{"formula": "YNi₄", "sg": "Imma, No. 74", "xc": "ML-r2SCAN", "Fermi velocity v_F (rms) [×10⁵ m/s]": 2.7}
{"formula": "CaAs₂F₈", "sg": "C2/m, No. 12", "xc": "ML-HSE06", "optical refractive index": 1.50}